Predictions of a model fitted to DFT for known or invented materials (not first-principles results)

When a (112̄2) slab of hexagonal TbIr₄B (P6/mmm, No. 191) is calculated with ML-RPBE, the RPBE adsorption energy of H is -0.72 eV. When amorphous Ga64Se18Hf18 oxide is calculated with ML-r2SCAN+rVV10 (remark: a learned potential made the glass), the formation energy is -2.24 eV/atom. We ran ML-r2SCAN+rVV10 on monoclinic Cs₂RbKI₄ (P2/m, No. 10) and found that its formation energy per atom is -1.72 eV/atom. When a neutral vacancy on the oxygen sublattice in Ni₃(BO₃)₂ kotoite (O-rich) is calculated with ML-r2SCAN meta-GGA, the formation enthalpy is 5.78 eV.